Properties predicted by machine learning for real and hypothetical materials

We ran ML-r²SCAN on tetragonal Mg1 Pt6 Sc1 in P4/mmm and found that its bulk modulus is 211 GPa.
We ran ML-r²SCAN on tetragonal Ga6 Ir1 Si1 in P4/mmm and found that its bulk modulus is 99 GPa.